orthorhombic dizirconium silicide [Pnma, #62] / ML-r2SCAN meta-GGA / formation energy: -0.7 eV per atom
monoclinic K2Cu2NpS4 [C2/m, #12] / ML-r2SCAN+rVV10 / formation energy: -1.3 eV per atom
CuVO4 [Cmmm] / ML-r2SCAN+rVV10 / formation energy: -1.6 eV per atom
orthorhombic Mg3In13 [Amm2, #38] / ML-r2SCAN meta-GGA / formation energy: 0.0 eV per atom